# Machine-learning estimates for known or invented materials (not calculations)

Task: estimate the ML-r²SCAN+U result for Ni2HfO4 [P21/c, #14].
Answer: conduction-band effective mass 5.8 m₀

Task: estimate the ML-r²SCAN+rVV10 result for a-Al–Si–O–N (36.6 at.% Al, 7.5 at.% Si, 28 at.% O and 28 at.% N) (remark: a learned potential made the glass).
Answer: density 3.08 g/cm³

Q: What does ML-DFT (r2SCAN) give for Ir2Pt [I4/mmm, #139]?
A: The electrical resistivity at 300 K is 7.8 μΩ cm.

Q: What does ML-r²SCAN+rVV10 give for an I4/mmm Ca4Bi2O(001)/Fm-3m Rb2Se(111) stack (remark: this method failed a lab check)?
A: The ideal work of separation (W_sep) is 0.40 J m-2.